1. AcRbFr2Br6 [Fm-3m, No. 225]: ML-r²SCAN+rVV10 estimated direct band gap with SOC 4.60 eV